A fitted model's guesses (not simulated directly).

CaAl4S7 (#15), neutral V_{Al} defect, Al-rich by ML-r2SCAN => unrelaxed formation energy 7.0 eV
Rb2Hg2PtBr8 (#12) by ML-r²SCAN+rVV10 => volume 32.2 Å³/atom
BaSc2Te4 (Pnma) by ML-r²SCAN+rVV10 => elastic constant (C33) 85 GPa
Nb9Rh26Pd9 (#8) by ML-r2SCAN => states at Fermi level 0.69 per eV per atom
ScCuSn2 (#63) by ML-r2SCAN => vibrational free energy (100 K) 17.6 meV/atom
Hf2Mo2Sb3 (#63) by ML-r2SCAN => net moment 0.000 μB/atom
LaYSb2Se6 (Pmn21) by ML-r²SCAN with spin–orbit coupling => conduction spin splitting coefficient α 0.4156 eV Å
Y2HfIrSi2C (Cm) by ML-r2SCAN => interband ε2 (1.5 eV) 17.5